Predictions of a model fitted to DFT for real and hypothetical materials (not simulated directly):

With ML-r2SCAN meta-GGA, we obtain for lanthanum gallium garnet (space group Ia-3d, No. 230) an electron effective mass m* of 0.39 m_e.